Surrogate-model predictions

[surrogate HSE] hexagonal lanthanum(III) oxide (space group P-3m1), Cu(i)–W(La) pair: E_bind for neutral defects (> 0 is attractive) = 1.29 eV
[surrogate r²SCAN] lanthanum aluminum oxide (space group R-3c), H(i) diffusion, rhombohedral, q = -1: migration barrier = 0.93 eV
[ML-predicted HSE] zinc-blende Si0.5Ge0.5, H(i)–Pt(Si) pair, an ordered alloy (remark: shallow levels aren't counted): (2−/−) level's depth below the conduction band minimum = 0.09 eV
[ML-HSE] zinc monoxide, Cu(i)–Cl(i) pair: E_bind for (Cl(i)–Cu(i))•• from Cl(i)• + Cu(i)• (> 0 is attractive) = -0.23 eV
[ML-estimated HSE] HfZrO4 (space group Pc), B on Zr's site next to interstitial O, an ordered alloy: E_bind for Fermi level at the host's own trapped hole's level (> 0 is attractive) = 1.06 eV
[ML-estimated HSE] α-quartz SiO2 (space group P3221), B on Si's site next to K on Si's site (remark: shallow levels aren't counted): (+/2+) level's depth below the conduction band minimum = 7.57 eV
[ML-HSE] zirconium oxide (space group P42/nmc), Pd(i) diffusion, tetragonal, q = 0: migration barrier = 1.23 eV
[ML-HSE] cassiterite (tin(IV) oxide), Nb(Sn)–Ag(Sn) pair: E_bind for neutral defects (> 0 is attractive) = 2.91 eV
[ML-estimated r²SCAN] carbon (space group Fd-3m), Ti(i) diffusion, diamond-cubic, q = +1: migration barrier = 2.14 eV
[ML-HSE] diamond cubic Si (space group Fd-3m), As on Si's site next to interstitial Cu: E_bind for E_F = E_v + E_g/2 (> 0 is attractive) = -0.42 eV
[ML-estimated HSE] sinoite (disilicon dinitride oxide), V(O)–Te(N) pair: E_bind for (Te(N)–V(O))× from Te(N)× + V(O)× (> 0 is attractive) = 1.69 eV
[ML-predicted HSE] α-aluminium oxide, Li(Al)–Fe(Al) pair: E_bind for (Fe(Al)–Li(Al))′ from Fe(Al)× + Li(Al)′ (> 0 is attractive) = 0.94 eV